MgTaN2 [Pmmn] was studied in ML-DFT (r2SCAN), where its heat of formation equals -1.30 eV/atom.
Within ML-r2SCAN+rVV10, amorphous As20Ge7Sb12Se61 (remark: a learned potential made the glass) is found to have a Young's modulus of 15.9 GPa.
Mg12PdIn3 [P4/mmm] was studied in ML-DFT (r2SCAN), where its ħω_p equals 6.35 eV.
orthorhombic Sr2Ta2O7(010) covered by orthorhombic Nb5B6(010), lattice match 2 was studied in ML-r2SCAN+rVV10 (remark: this method failed a lab check), where its ideal work of separation equals 1.70 J/m^2.
Within ML-DFT (r2SCAN), MoB on Si(110), with segregated Ge is found to have an interface energy E_int of 1.44 J/m^2.
Sr3Ir5 [Cmcm] was studied in ML-DFT (r2SCAN), where its heat of formation equals -0.31 eV/atom.
Y2Al2Sn(010) surface [Cmmm] was studied in ML-DFT (r2SCAN), where its workfunction equals 4.35 eV.
La4BaAu2(023) surface [Cmcm] was studied in ML-DFT (r2SCAN), where its surface formation energy equals 0.64 J/m^2.
Cr5NZn4 [P4/mmm] was studied in ML-DFT (r2SCAN), where its heat of formation equals -0.11 eV/atom.
2L-LiReO2F4 was studied in ML-r2SCAN+rVV10 (remark: this method failed a lab check), where its W_sep equals 0.296 J/m^2.
Within ML-DFT (r2SCAN), CeMnSe3(101) surface [Pnma] is found to have a workfunction of 5.27 eV.
The (100) surface of La2Pd2O5 [P42/m] was studied in ML-r2SCAN+rVV10, where its E_vac − E_VBM equals 4.57 eV.